Machine-learning estimates, not calculations

baddeleyite-type HfO2, Fe on the Hf sublattice paired with Sn on the Hf sublattice at nearest-neighbour distance by surrogate HSE06 → complex binding energy with E_F at mid-gap 0.01 eV
fluorite CaF2, P on the F sublattice in the first coordination shell of the F monovacancy by estimated HSE06 → association energy for P_F(0) + v_F(+1) → P_F–v_F(+1) 1 eV
cubic Sc2O3, Al on Sc's site next to Y on Sc's site by ML-estimated HSE06 → binding energy of the complex formed via Al_Sc(0) + Y_Sc(0) → Al_Sc–Y_Sc(0) 0.2 eV
β-Si3N4, nearest-neighbor pair of Sc in place of one Si atom and a Li atom occupying a Si site by ML-estimated HSE06 → binding energy (positive if they attract) (Li_Si(-1) + Sc_Si(-1) → Li_Si–Sc_Si(-2)) 0 eV
theta-Al2O3, nearest-neighbour configuration of the H_i defect and W at a site normally held by Al by surrogate HSE06 → fixed-charge binding energy for W_Al(-1) + H_i(-1) → W_Al–H_i(-2) 0.25 eV
monoclinic ZrO2 (P21/c), substitutional Ti on the Zr site with W substituting for Zr as its nearest neighbour by ML-estimated HSE06 → binding energy of the 0 complex 0.16 eV
zinc-blende GaAs, Sr substituting for Ga next to B at a site normally held by Ga by surrogate HSE06 → binding energy (positive if they attract) (Fermi level at mid-gap) 0.34 eV
silicon, interstitial Cr paired with a Cr atom at an interstitial site by estimated HSE06 → binding energy (positive if they attract) (Cr_i(+1) + Cr_i(+1) → Cr_i–Cr_i(+2)) 0.21 eV